Machine-learning estimates, not calculations

Calculations on P-6m2 TaN(10-10) on Fm-3m SnF3(110) with ML-predicted r²SCAN+rVV10 (remark: this method failed a lab check: work of separation) yield a work of separation of 1.05 J/m².
With ML-predicted r²SCAN+rVV10, we obtain for P4/nmm BaZrN2(001) on Fm-3m PbSe(110) a work of separation of 0.69 J/m².
Calculations on a Fm-3m Ca(111)/Fm-3m Pb(100) stack with ML-predicted r²SCAN+rVV10 yield a work of separation of 1.37 J/m².
Calculations on a Pnma SrZrO3(001)/Pnma GdScO3(001) stack with ML-predicted r²SCAN+rVV10 yield a work of separation of 3.19 J/m².
Calculations on an I41md NbAs(101)/Immm Sr2PdO3(001) stack with ML-predicted r²SCAN+rVV10 (remark: this method failed a lab check: work of separation) yield a work of separation of 0.78 J/m².
Calculations on a P63/mmc MoSe2(0001)/R-3m YOF(01-12) stack with ML-predicted r²SCAN+rVV10 yield a work of separation of 0.36 J/m².
Calculations on a Pa-3 RuSe2(100)/P63/mmc MoTe2(0001) stack with ML-predicted r²SCAN+rVV10 yield a work of separation of 0.38 J/m².
Calculations on Al(111) on ScB2(10−11) (aluminium diboride structure) with ML-predicted r²SCAN+rVV10 (remark: this method has passed no lab check, and failed one on pairs that react) yield a work of separation of 2.32 J/m².
Calculations on a Fm-3m ZrN(100)/Cmce P(010) stack with ML-predicted r²SCAN+rVV10 (remark: this method failed a lab check: work of separation) yield a work of separation of 1.07 J/m².
With ML-predicted r²SCAN+rVV10, we obtain for a Pm-3m PrMg(100)/P213 RuGe(100) stack (remark: this method failed a lab check: work of separation) a work of separation of 3.25 J/m².
Calculations on Au(001) on tugarinovite-structured WO2(111) with ML-predicted r²SCAN+rVV10 (remark: this method has passed no lab check, and failed one on pairs that react) yield a work of separation of 1.58 J/m².
With ML-predicted r²SCAN+rVV10, we obtain for P63/mmc Nb4AlC3(0001) on P-3m1 Ta2C(01-11) a work of separation of 4.85 J/m².